Estimated by a model fitted to DFT

3C-SiC (#216), Si-vacancy-assisted migration of Si-site Mo, neutral; surrogate r²SCAN; migration barrier: 5.04 eV